# Output of a DFT surrogate for possibly hypothetical materials (not calculations)

We ran ML-r2SCAN with HSE06 band edges on the V3Pd/InAs(110) interface (remark: this method failed a lab check) and found that its n-SBH is -0.4 eV.
We ran ML-r2SCAN with HSE06 band edges on Pd3Pb on AlGaAs2(001) (remark: this method failed a lab check) and found that its n-SBH is 1.0 eV.
We ran ML-r2SCAN with HSE06 band edges on the PtZn/Si(001) interface (remark: this method failed a lab check) and found that its n-SBH is 0.6 eV.
When the NbCrN/6H-SiC(000-1) interface is calculated with ML-r2SCAN with HSE06 band edges (remark: this method failed a lab check), the n-SBH is 1.3 eV.
When the ScRh3/InAlP2(110) interface is calculated with ML-r2SCAN with HSE06 band edges (remark: this method failed a lab check), the n-SBH is 1.0 eV.
We ran ML-r2SCAN with HSE06 band edges on the Re/Si(001) interface (remark: this method failed a lab check) and found that its n-SBH is 0.5 eV.
When the Ta5Sb4/GaN(10-10) interface is calculated with ML-r2SCAN with HSE06 band edges (remark: this method failed a lab check), the n-SBH is 0.8 eV.
We ran ML-r2SCAN with HSE06 band edges on ScNi on β-Ga2O3(100) (remark: this method failed a lab check) and found that its n-SBH is 0.0 eV.
We ran ML-r2SCAN with HSE06 band edges on the Zr2Rh/CdSe(10-10) interface (remark: this method failed a lab check) and found that its n-SBH is -0.3 eV.
We ran ML-r2SCAN with HSE06 band edges on the NbS/AlP(001) interface (remark: this method failed a lab check) and found that its n-SBH is 0.6 eV.
When the Sn/AlGaN2(000-1) interface is calculated with ML-r2SCAN with HSE06 band edges (remark: this method failed a lab check), the n-SBH is 2.2 eV.
When the NiB/O-terminated diamond(001) interface is calculated with ML-r2SCAN with HSE06 band edges (remark: this method failed a lab check), the n-SBH is 3.1 eV.
When the YSe/Si(001) interface is calculated with ML-r2SCAN with HSE06 band edges (remark: this method failed a lab check), the n-SBH is 0.5 eV.
When the Nb3Ge/c-BN(110) interface is calculated with ML-r2SCAN with HSE06 band edges (remark: this method failed a lab check), the n-SBH is 3.0 eV.
When the WIr3/AlGaAs2(001) interface is calculated with ML-r2SCAN with HSE06 band edges (remark: this method failed a lab check), the n-SBH is 0.9 eV.
When the ScCo/6H-SiC(0001) interface is calculated with ML-r2SCAN with HSE06 band edges (remark: this method failed a lab check), the n-SBH is 1.0 eV.